Estimates for ideal, clean interfaces

surrogate r2SCAN+rVV10 predicts that V(110) on Na2O(111) (antifluorite structure) (remark: this method failed a lab check: a work of adhesion's change between two substrates) has a W$_{sep}$ of 0.45 J m-2.
surrogate r2SCAN+rVV10 predicts that monoclinic ScAl$_3$N$_4$(010) [wurtzite (11-20)] on a rhombohedral ZnSnF$_6$(01$\bar{1}$2) substrate has a W$_{sep}$ of 2.21 J m-2.
surrogate r2SCAN+rVV10 gives Cmcm BaCu4S3(011) on P4mm BaTiO3(210) a W$_{sep}$ of 1.1 J m-2.
surrogate r2SCAN+rVV10 gives orthorhombic RuB$_2$(001) on a cubic TaIr$_3$(111) substrate a W$_{sep}$ of 4.43 J m-2.
surrogate r2SCAN+rVV10 gives cubic Laves phase LuIr$_2$(100) on a tetragonal TaP(001) substrate a W$_{sep}$ of 4.59 J m-2.
surrogate r2SCAN+rVV10 predicts that the In$_2$O$_3$(0001) (corundum type)–Os(0001) interface (remark: this method failed a lab check: a work of adhesion's change between two substrates) has a W$_{sep}$ of 1.26 J m-2.
surrogate r2SCAN+rVV10 gives P63/mmc Pr(0001) on R-3m RbTbSe2(11-20) (remark: this method failed a lab check: work of separation) a W$_{sep}$ of 1.23 J m-2.
surrogate r2SCAN+rVV10 predicts that cubic LaMg(110) on an orthorhombic La$_2$TiO$_5$(001) substrate (remark: this method failed a lab check: work of separation) has a W$_{sep}$ of 1.92 J m-2.
surrogate r2SCAN+rVV10 gives cubic Nb$_3$Al$_2$C(100) on a body-centered cubic W(100) substrate a W$_{sep}$ of 6.07 J m-2.
surrogate r2SCAN+rVV10 gives body-centered cubic V(100) on a hexagonal Si$_3$N$_4$(10$\bar{1}$0) substrate (remark: this method failed a lab check: work of separation) a W$_{sep}$ of 3.86 J m-2.
surrogate r2SCAN+rVV10 predicts that Pbca PdSe2(001) on Pnma SrZrO3(101) has a W$_{sep}$ of 0.63 J m-2.
surrogate r2SCAN+rVV10 gives C49 ZrSi$_2$(010) on a hexagonal Ta$_5$N$_6$(10$\bar{1}$0) substrate a W$_{sep}$ of 4.6 J m-2.
surrogate r2SCAN+rVV10 predicts that cubic Nb$_3$Ge(111) on a cubic LaMg$_2$(111) substrate has a W$_{sep}$ of 2.45 J m-2.
surrogate r2SCAN+rVV10 predicts that rhombohedral RbNdO$_2$(10$\bar{1}$4) on an orthorhombic Ca$_2$Si(001) substrate has a W$_{sep}$ of 0.69 J m-2.
surrogate r2SCAN+rVV10 gives B1 KF(100) on a zinc-blende BN(110) substrate a W$_{sep}$ of 0.7 J m-2.
surrogate r2SCAN+rVV10 predicts that trigonal CaZn$_2$P$_2$(0001) on a tetragonal Cu$_2$S(102) substrate has a W$_{sep}$ of 1.03 J m-2.
surrogate r2SCAN+rVV10 predicts that P-6m2 MoP(10-10) on Pbam PbZrO3(001) (remark: this method failed a lab check: work of separation) has a W$_{sep}$ of 1.06 J m-2.
surrogate r2SCAN+rVV10 predicts that tetragonal YSi$_2$(001) on a cubic YPt$_3$(110) substrate has a W$_{sep}$ of 4.49 J m-2.
surrogate r2SCAN+rVV10 predicts that tetragonal Pd$_4$Se(100) on an orthorhombic perovskite NdScO$_3$(001) substrate (remark: this method failed a lab check: work of separation) has a W$_{sep}$ of 1.79 J m-2.
surrogate r2SCAN+rVV10 gives the Zr-terminated orthorhombic perovskite-type SrZrO$_3$(101)–Zn(0001) interface (remark: this method failed a lab check: a work of adhesion's change between two substrates) a W$_{sep}$ of 0.8 J m-2.
surrogate r2SCAN+rVV10 predicts that C2/m Nb2Se(100) on R-3m Ti5Al2C3(0001) has a W$_{sep}$ of 3.13 J m-2.
surrogate r2SCAN+rVV10 gives tetragonal Mo$_2$N(001) on a cubic Laves phase NdMg$_2$(110) substrate a W$_{sep}$ of 2.53 J m-2.
surrogate r2SCAN+rVV10 predicts that Cmcm HfGe2(010) on Fm-3m PtIn2(110) has a W$_{sep}$ of 2.09 J m-2.
surrogate r2SCAN+rVV10 predicts that Im-3 IrAs3(110) on Fm-3m PbS(110) has a W$_{sep}$ of 1.22 J m-2.
surrogate r2SCAN+rVV10 gives tetragonal Fe$_2$B(101) on a B1 LiF(100) substrate (remark: this method failed a lab check: work of separation) a W$_{sep}$ of 0.38 J m-2.
surrogate r2SCAN+rVV10 predicts that hexagonal Zr$_5$Si$_3$(10$\bar{1}$0) on an orthorhombic RuSb$_2$(110) substrate (remark: this method failed a lab check: work of separation) has a W$_{sep}$ of 2.73 J m-2.
surrogate r2SCAN+rVV10 gives Im-3m W(110) on R-3m LaCuO2(01-12) (remark: this method failed a lab check: work of separation) a W$_{sep}$ of 1.87 J m-2.
surrogate r2SCAN+rVV10 predicts that the rock salt-type NaF(001)–Zn(0001) interface (remark: this method failed a lab check: a work of adhesion's change between two substrates) has a W$_{sep}$ of 0.34 J m-2.
surrogate r2SCAN+rVV10 predicts that CuAu-I-type MnPt(110) on a B2 TbZn(111) substrate has a W$_{sep}$ of 3.37 J m-2.
surrogate r2SCAN+rVV10 gives Co(0001) on LaAlO3(11−20) (rhombohedral perovskite structure) (remark: this method failed a lab check: a work of adhesion's change between two substrates) a W$_{sep}$ of 1.36 J m-2.
surrogate r2SCAN+rVV10 predicts that P4/mmm PdHg(101) on R-3m RbLuS2(10-11) (remark: this method failed a lab check: work of separation) has a W$_{sep}$ of 0.48 J m-2.
surrogate r2SCAN+rVV10 predicts that hexagonal MnBi(10$\bar{1}$0) on a cubic LaH$_2$(111) substrate has a W$_{sep}$ of 1.25 J m-2.